## Si0.94Y0.06O0.34N1.08 glass
ML-r²SCAN+rVV10 results
remark: a learned potential made the glass
volumetric mass density: 3.10 g/cm3

## CdZn4Te4Se [No. 44], Sb substitutional on Te, growth conditions giving the lowest defect formation energy
ML-r²SCAN+rVV10 with HSE06 band edges results
remark: further charges may be stable
ΔHf (EF = E_VBM + Eg/2): 0.44 eV

## Ta2O5–Sc2O3 glass (79 mol% Ta2O5, 21 mol% Sc2O3)
ML-r²SCAN+rVV10 results
remark: a learned potential made the glass
volumetric mass density: 7.13 g/cm3

## amorphous La50Sn39In11 oxide
ML-r²SCAN with HSE06's shift results
remark: a learned potential made the glass; this method failed a lab check
predicted optical band gap Eg from the Tauc plot: 3.66 eV

## monolayer Bi2Te3 on 1T-TaS2
ML-r²SCAN+rVV10 results
rigid work of separation: 0.28 J m⁻²

## NbNi4Au [No. 216], (111)-oriented surface
ML-r2SCAN results
work function φ: 5.00 eV

## In0.0625Al0.9375As0.5625P0.4375/Al0.125Ga0.875As0.8125P0.1875, (001) orientation, at the in-plane lattice constant of GaAs0.5P0.5
ML-HSE06 with spin–orbit coupling results
remark: this method failed a lab check
conduction band discontinuity ΔEc (positive if higher in Al0.125Ga0.875As0.8125P0.1875): 0.41 eV

## KZnSb [No. 65]
ML-r²SCAN+rVV10 results
effective mass of holes: 0.38 m_e

## Ba3Cr2S6 [No. 167], temperature: 300
ML-r2SCAN results
isotropic average of the lattice thermal conductivity tensor at 300 K without isotopic disorder (phonon Boltzmann equation, r2SCAN meta-GGA): 2.10 W/(m·K)

## BaRuIrO6 [No. 149], (10-12)-oriented surface
an ML model of the study of adsorption in HSE06+D4 (starting from r²SCAN's structures) results
adsorption energy ΔE_F calculated with HSE06+D4: -0.06 eV

## Nb2GaN [No. 194], (10-10)-oriented surface
ML-RPBE results
adsorption energy of atomic oxygen at the GGA-RPBE level: -1.36 eV

## InSI (indium sulfide iodide) [No. 62], (001)-oriented surface
ML-r2SCAN results
surface formation energy: 0.04 J m⁻²